crystal	theory	remark	Young's modulus [GPa]
a-Al15Fe64Zr21	ML-DFT (r2SCAN)	a learned potential made the glass; the modulus is about 15% above a fully relaxed glass's	117
melt-quenched amorphous Nb0.7La0.21Al0.09O2.2	ML-r2SCAN+rVV10	a learned potential made the glass	75
melt-quenched amorphous CaSiOxNy (Ca:Si = 57:43, O:N = 66:34)	ML-r2SCAN+rVV10	a learned potential made the glass	94
melt-quenched amorphous As20Ge42Se16Te22	ML-r2SCAN+rVV10	a learned potential made the glass	32
melt-quenched amorphous Te0.54La0.46O1.77	ML-r2SCAN+rVV10	a learned potential made the glass	48
a-B8Fe50P12Ta30	ML-DFT (r2SCAN)	a learned potential made the glass; the modulus is about 15% above a fully relaxed glass's	168
a-Ti$_{15.4}$Ba$_{12.4}$Ge$_{9.7}$O$_{62.5}$	ML-r2SCAN+rVV10	a learned potential made the glass	64
melt-quenched amorphous ZrAlOxNy (Zr:Al = 50:50, O:N = 77:23)	ML-r2SCAN+rVV10	a learned potential made the glass	153
melt-quenched amorphous Si–B–H (35 at.% Si, 47 at.% B and 18 at.% H, density 2.183 g/cm³)	ML-r2SCAN+rVV10	a learned potential made the glass	137
melt-quenched amorphous N–H (52 at.% N and 48 at.% H, density 2.086 g/cm³)	ML-r2SCAN+rVV10	a learned potential made the glass	116
melt-quenched amorphous Si0.57La0.24Li0.14Zr0.05O1.67	ML-r2SCAN+rVV10	a learned potential made the glass	73
melt-quenched amorphous Pb0.5Al0.32Ge0.18O1.34	ML-r2SCAN+rVV10	a learned potential made the glass	46
melt-quenched amorphous Al0.77Lu0.23O1.5	ML-r2SCAN+rVV10	a learned potential made the glass	139
melt-quenched amorphous Hf0.52La0.31Al0.17O1.76	ML-r2SCAN+rVV10	a learned potential made the glass	117
a-Si36Zr64 (density 2.116 g/cm³)	ML-r2SCAN+rVV10	a learned potential made the glass	128
melt-quenched amorphous Te0.71Si0.15Ti0.1Ga0.04O1.98	ML-r2SCAN+rVV10	a learned potential made the glass	51
melt-quenched amorphous C37H24Zr39 (density 2.034 g/cm³)	ML-r2SCAN+rVV10	a learned potential made the glass	142
melt-quenched amorphous WTaZrOxNy (W:Ta:Zr = 79:16:5, O:N = 65:35)	ML-r2SCAN+rVV10	a learned potential made the glass	91
melt-quenched amorphous Nb0.63Si0.22Ga0.15O2.24	ML-r2SCAN+rVV10	a learned potential made the glass	63
melt-quenched amorphous In0.66Ba0.34O1.33	ML-r2SCAN+rVV10	a learned potential made the glass	66
amorphous Sn28S42Se30	ML-r2SCAN+rVV10	a learned potential made the glass	22
melt-quenched amorphous B0.45Si0.35P0.2O1.875	ML-r2SCAN+rVV10	a learned potential made the glass	44
melt-quenched amorphous Al20B36C44 (density 2.628 g/cm³)	ML-r2SCAN+rVV10	a learned potential made the glass	300
melt-quenched amorphous C13N25Sb62 (density 2.272 g/cm³)	ML-r2SCAN+rVV10	a learned potential made the glass	51